{"compound": "monoclinic ordered AgAlTe₁.₅Se₀.₅", "space_group": "C2, #5", "method": "ML-r2SCAN+rVV10", "mean lattice thermal conductivity with one isotope of each element at 300 K by the Boltzmann equation in r2SCAN [W/(m K)]": 1.04}
{"compound": "monoclinic Sr₂MgGe₂O₆", "space_group": "C2/m, #12", "system": "temperature: 300", "method": "ML-DFT-r2SCAN", "mean lattice thermal conductivity with one isotope of each element at 300 K by the Boltzmann equation in r2SCAN [W/(m K)]": 3.6}
{"compound": "trigonal Pb₂Bi₂Te₄Se", "space_group": "P3̄m1, #164", "method": "ML-r2SCAN+rVV10", "mean lattice thermal conductivity with one isotope of each element at 300 K by the Boltzmann equation in r2SCAN [W/(m K)]": 1.00}
{"compound": "SrBaMgAsP", "space_group": "Cmc21", "system": "at 300 K", "method": "ML-r2SCAN+rVV10", "isotopically pure lattice thermal conductivity [W/(m K)]": 2.64}
{"compound": "CsRb2Gd6Cu3Se3S9", "space_group": "Cmcm", "system": "temperature: 300", "method": "ML-DFT-r2SCAN", "mean lattice thermal conductivity with one isotope of each element at 300 K by the Boltzmann equation in r2SCAN [W/(m K)]": 1.77}
{"compound": "Sr29Ac2O32", "space_group": "C2/m", "system": "temperature: 300", "method": "ML-DFT-r2SCAN", "mean lattice thermal conductivity with one isotope of each element at 300 K by the Boltzmann equation in r2SCAN [W/(m K)]": 4.5}
{"compound": "cubic Pr₃RhTe₄", "space_group": "I2₁3, #199", "method": "ML-r2SCAN+rVV10", "mean lattice thermal conductivity with one isotope of each element at 300 K by the Boltzmann equation in r2SCAN [W/(m K)]": 0.99}
{"compound": "monoclinic Be₃OSe₂", "space_group": "Cc, #9", "system": "temperature: 300", "method": "ML-r2SCAN+rVV10", "mean lattice thermal conductivity with one isotope of each element at 300 K by the Boltzmann equation in r2SCAN [W/(m K)]": 47}
{"compound": "InV3O8", "space_group": "P21/m", "system": "temperature: 300", "method": "ML-DFT-r2SCAN", "mean lattice thermal conductivity with one isotope of each element at 300 K by the Boltzmann equation in r2SCAN [W/(m K)]": 3.7}
{"compound": "ZnScCrO4", "space_group": "Imma", "method": "ML-r2SCAN+rVV10", "mean lattice thermal conductivity with one isotope of each element at 300 K by the Boltzmann equation in r2SCAN [W/(m K)]": 25.4}
{"compound": "rhombohedral Ca₂PBr", "space_group": "R3̄m, #166", "method": "ML-r2SCAN+rVV10", "mean lattice thermal conductivity with one isotope of each element at 300 K by the Boltzmann equation in r2SCAN [W/(m K)]": 3.10}
{"compound": "orthorhombic Nd(CO₃)(OH)", "space_group": "P2₁2₁2₁, #19", "system": "300 K", "method": "ML-DFT-r2SCAN", "isotopically pure lattice thermal conductivity [W/(m K)]": 2.32}
{"compound": "hexagonal SrCa₄(AsO₄)₃F", "space_group": "P6₃, #173", "system": "300 K", "method": "ML-DFT-r2SCAN", "isotopically pure lattice thermal conductivity [W/(m K)]": 1.25}
{"compound": "monoclinic BaCrHfO₆", "space_group": "P2₁/m, #11", "system": "300 K", "method": "ML-DFT-r2SCAN", "isotopically pure lattice thermal conductivity [W/(m K)]": 1.22}
{"compound": "monoclinic AgCd₂GaO₂S₂", "space_group": "Cm, #8", "system": "300 K", "method": "ML-r2SCAN+rVV10", "isotopically pure lattice thermal conductivity [W/(m K)]": 0.98}
{"compound": "tetragonal Na₃PS₄", "space_group": "I4̄2m, #121", "method": "ML-DFT-r2SCAN", "mean lattice thermal conductivity with one isotope of each element at 300 K by the Boltzmann equation in r2SCAN [W/(m K)]": 0.87}
{"compound": "LiErF4", "space_group": "P3", "system": "temperature: 300", "method": "ML-DFT-r2SCAN", "mean lattice thermal conductivity with one isotope of each element at 300 K by the Boltzmann equation in r2SCAN [W/(m K)]": 3.4}
{"compound": "monoclinic LaZnP₃PbO₅", "space_group": "Cm, #8", "system": "300 K", "method": "ML-DFT-r2SCAN", "isotopically pure lattice thermal conductivity [W/(m K)]": 1.93}
{"compound": "ScBiTe3", "space_group": "R3m", "system": "at 300 K", "method": "ML-r2SCAN+rVV10", "isotopically pure lattice thermal conductivity [W/(m K)]": 2.47}
{"compound": "triclinic Ba₉In₈Ga₆Te₂₆", "space_group": "P1̄, #2", "system": "temperature: 300", "method": "ML-r2SCAN+rVV10", "mean lattice thermal conductivity with one isotope of each element at 300 K by the Boltzmann equation in r2SCAN [W/(m K)]": 0.42}
{"compound": "trigonal PtO₂", "space_group": "P3̄m1, #164", "system": "300 K", "method": "ML-r2SCAN+rVV10", "isotopically pure lattice thermal conductivity [W/(m K)]": 219}
{"compound": "monoclinic MnZn₃Fe₃Ir₂O₁₂", "space_group": "P2, #3", "system": "300 K", "method": "ML-r2SCAN+U", "isotopically pure lattice thermal conductivity [W/(m K)]": 9.9}
{"compound": "rhombohedral Ba₃CoScO₆", "space_group": "R3̄c, #167", "system": "300 K", "method": "ML-r2SCAN+U", "isotopically pure lattice thermal conductivity [W/(m K)]": 7.6}
{"compound": "cubic Ca₆SiO₈", "space_group": "Fm3̄m, #225", "method": "ML-DFT-r2SCAN", "mean lattice thermal conductivity with one isotope of each element at 300 K by the Boltzmann equation in r2SCAN [W/(m K)]": 7.9}
{"compound": "tetragonal Nb₂VPt₁₅Se₁₇S₂", "space_group": "I4̄m2, #119", "method": "ML-r2SCAN+D4", "mean lattice thermal conductivity with one isotope of each element at 300 K by the Boltzmann equation in r2SCAN [W/(m K)]": 11.3}
{"compound": "orthorhombic ordered RbNa₀.₇₅Li₀.₂₅CeO₃", "space_group": "Cmcm, #63", "system": "temperature: 300", "method": "ML-DFT-r2SCAN", "mean lattice thermal conductivity with one isotope of each element at 300 K by the Boltzmann equation in r2SCAN [W/(m K)]": 1.98}
{"compound": "Na3PSe2O2", "space_group": "P-1", "system": "at 300 K", "method": "ML-DFT-r2SCAN", "isotopically pure lattice thermal conductivity [W/(m K)]": 0.85}
{"compound": "rhombohedral ordered Mg₀.₅Zn₀.₅Te₀.₅S₀.₅", "space_group": "R3m, #160", "method": "ML-r2SCAN+rVV10", "mean lattice thermal conductivity with one isotope of each element at 300 K by the Boltzmann equation in r2SCAN [W/(m K)]": 15.7}
{"compound": "monoclinic ZrMo₆O₂₀", "space_group": "C2/m, #12", "system": "300 K", "method": "ML-DFT-r2SCAN", "isotopically pure lattice thermal conductivity [W/(m K)]": 2.50}
{"compound": "Mg5ZnSb4", "space_group": "I212121", "method": "ML-DFT-r2SCAN", "mean lattice thermal conductivity with one isotope of each element at 300 K by the Boltzmann equation in r2SCAN [W/(m K)]": 1.71}
{"compound": "tetragonal Ag₂MgGeTe₄", "space_group": "I4̄2m, #121", "system": "temperature: 300", "method": "ML-r2SCAN+rVV10", "mean lattice thermal conductivity with one isotope of each element at 300 K by the Boltzmann equation in r2SCAN [W/(m K)]": 1.00}
{"compound": "monoclinic SrTaO₂As", "space_group": "Cc, #9", "system": "300 K", "method": "ML-DFT-r2SCAN", "isotopically pure lattice thermal conductivity [W/(m K)]": 4.8}